These calculated values have been blurred a little, so none is exact.

Here the metastable trap level Et − Ev (+/0) for the Ga_Hf-C_O associate in hafnium zirconate (HfZrO₄) (Pc, compositionally ordered alloy) is given by approximate DFT (r2SCAN) as about 2.7 eV.
For the Eb for C_N⁻ + O_N⁰ ⇌ (C_N-O_N)⁻ (isolated defects minus complex) of the O_N-C_N associate in beta-trisilicon tetranitride (P6₃/m) (remark: C_N–O_N(-1) has rearranged away from the named sites; the host may rearrange around C_N–O_N(-1); the host may rearrange around O_N(0)), approximate DFT (r2SCAN) yields about 0.74 eV.
What does approximate r²SCAN with HSE06 band edges give for the Schottky barrier Φp of a crystalline Ti₃AlN₄/a-ZrO₂ gate stack, interfacial oxygen 7 nm⁻² (remark: a learned potential made the glass; doubtful)? 2.59 eV.
Modelling the C_O-C_O associate in bixbyite indium sesquioxide (remark: C_O–C_O(+6) may not be converged; a level of C_O–C_O may be missing) with approximate hybrid DFT (HSE06), one finds that the metastable trap depth Ec − Et (6+/5+) is 1.5 eV.
For the GaP/Si(001) heterojunction with Tl replacing an interfacial Si atom (1.69 x 10^14 cm^-2), approximate DFT (r2SCAN) gives the energy change on moving the dopant from the main interface site to the Si lattice site in the seventh atomic layer on the Si side as about 0.64 eV.
The approximate hybrid DFT (HSE06) value of the Eb for N_O⁺ + V_Mg⁰ ⇌ (N_O-V_Mg)⁺ (isolated defects minus complex) for the V_Mg-N_O associate in rock-salt magnesium monoxide (remark: N_O–v_Mg can rearrange into a lower defect) is about 4.2 eV.
If approximate r²SCAN (VASP, on a learned potential's structure, cutoff ev: 450, mesh ang: 32) is used for a Σ13(510) GB in Cu with C_i (site 1) + O_Cu (roomy site) + vacancy (tight site), the resulting per-defect segregation energy is -0.62 eV.
According to approximate r²SCAN+rVV10 with HSE06 band edges, the conduction band offset of BaWO₄ with respect to Pb₂ZrTiO₆ for BaWO₄(001) [I4₁/a]/Pb₂ZrTiO₆(110) [I4mm] [perovskite (100)] equals about -0.1 eV.
The table lists the approximate hybrid DFT (HSE06) highest saddle-point energy for solute jumps for diffusion of the N_Se-V_Se complex in bulk 2H-tungsten(IV) selenide (P6₃/mmc, -1 charge state) as about 3.13 eV.
The approximate hybrid DFT (HSE06) data give the barrier to long-range migration in three dimensions for Sn migration by the vacancy mechanism in C (Fd-3m, diamond-cubic, on C's site, paired with a vacancy of C, charge -2) (remark: r2SCAN's barrier changed by -0.90 eV from the smaller supercell to the larger, so it may not be converged in the cell's size) as about 10.24 eV.
We report the approximate DFT (r2SCAN) E_seg (relative to bulk AlN) for Sc_Al or Sc_Ga at the AlN/GaN(0001) interface (2.85 x 10^14 cm^-2) as about 0.12 eV.
Approximate hybrid DFT (HSE06) Eb for neutral defects (isolated defects minus complex) for the Na_Zn-Na_Zn associate in zincite (zinc monoxide) (remark: a level of Na_Zn may be missing): about 0.4 eV.
